Machine-learning estimates, not calculations

{"compound": "cubic LaPd3(111)/tetragonal diplatinum silicide (101) interface", "method": "estimated r2SCAN+rVV10", "interface separation energy [J/m2]": 2.7}
{"compound": "P-3m1 PtS2(0001) on R-3m SmSI(0001)", "method": "estimated r2SCAN+rVV10", "interface separation energy [J/m2]": 0.2}
{"compound": "iron(110) on a Zr-terminated zirconium tin carbide (0001) (211 MAX type) substrate", "method": "estimated r2SCAN+rVV10", "remark": "this method has passed no lab check, and failed one on pairs that react", "work of interfacial separation per unit area [J/m2]": 4.4}
{"compound": "cubic TiIr3(111)/cubic rubidium fluoride (100) interface", "method": "estimated r2SCAN+rVV10", "remark": "this method failed a lab check: work of separation", "interface separation energy [J/m2]": 0.6}
{"compound": "antifluorite beryllium carbide (111)/rhombohedral magnesium titanate (0001) interface", "method": "estimated r2SCAN+rVV10", "interface separation energy [J/m2]": 2}
{"compound": "tetragonal V3B2(201)/chalcopyrite CaGeN2(001) interface", "method": "estimated r2SCAN+rVV10", "remark": "this method failed a lab check: work of separation", "interface separation energy [J/m2]": 3.1}
{"compound": "P63/mmc Os(10-10) on Pm-3m LaZn(111)", "method": "estimated r2SCAN+rVV10", "interface separation energy [J/m2]": 3.8}
{"compound": "Pm-3m ZrRh3(110) on Pm-3m ZrRu(100)", "method": "estimated r2SCAN+rVV10", "interface separation energy [J/m2]": 5.1}
{"compound": "orthorhombic platinum monogermanide (101)/NaCl-type indium monotelluride (111) interface", "method": "estimated r2SCAN+rVV10", "interface separation energy [J/m2]": 1.6}
{"compound": "P6/mmm ScB2(0001) on Cmcm TaB(111)", "method": "estimated r2SCAN+rVV10", "interface separation energy [J/m2]": 5.7}
{"compound": "hexagonal Hf5Ge3(10-11)/body-centered cubic niobium(110) interface", "method": "estimated r2SCAN+rVV10", "interface separation energy [J/m2]": 3.7}
{"compound": "β-Ta2N(10-10)/orthorhombic platinum tetrafluoride (010) interface", "method": "estimated r2SCAN+rVV10", "remark": "this method failed a lab check: work of separation", "interface separation energy [J/m2]": 5.7}
{"compound": "cubic Ba3SnO(110)/MgCu2-type NdPt2(110) interface", "method": "estimated r2SCAN+rVV10", "interface separation energy [J/m2]": 1.8}
{"compound": "hexagonal zinc(0001)/cubic ZrMo2(110) interface", "method": "estimated r2SCAN+rVV10", "interface separation energy [J/m2]": 3.3}
{"compound": "orthorhombic Nb3B4(001)/tetragonal yttrium tetraboride (001) interface", "method": "estimated r2SCAN+rVV10", "interface separation energy [J/m2]": 5}
{"compound": "cubic FeNi3(100)/tetragonal Nb5Ge3(110) interface", "method": "estimated r2SCAN+rVV10", "interface separation energy [J/m2]": 4.8}
{"compound": "tetragonal FeNi(101)/tetragonal copper indium sulfide (101) interface", "method": "estimated r2SCAN+rVV10", "remark": "this method failed a lab check: work of separation", "interface separation energy [J/m2]": 2}
{"compound": "P213 PdGa(100) on I4/m Ti5Te4(100)", "method": "estimated r2SCAN+rVV10", "interface separation energy [J/m2]": 0.9}
{"compound": "tetragonal tungsten disilicide (101)/monoclinic LSO(20-1) interface", "method": "estimated r2SCAN+rVV10", "remark": "this method failed a lab check: work of separation", "interface separation energy [J/m2]": 1.4}
{"compound": "tetragonal TaMoN(001)/monoclinic hafnium tritelluride (001) interface", "method": "estimated r2SCAN+rVV10", "interface separation energy [J/m2]": 1.4}
{"compound": "cubic scandium trialuminide (100)/cubic LaPd3(100) interface", "method": "estimated r2SCAN+rVV10", "interface separation energy [J/m2]": 4.9}
{"compound": "hexagonal Pt2B(0001)/orthorhombic LiC(112) interface", "method": "estimated r2SCAN+rVV10", "remark": "this method failed a lab check: work of separation", "interface separation energy [J/m2]": 2}
{"compound": "tetragonal dihafnium silicide (211)/rhombohedral NaInSe2(10-14) interface", "method": "estimated r2SCAN+rVV10", "remark": "this method failed a lab check: work of separation", "interface separation energy [J/m2]": 1.7}
{"compound": "D03-ordered triiron aluminide (100)/face-centered cubic aluminum(110) interface", "method": "estimated r2SCAN+rVV10", "interface separation energy [J/m2]": 3.6}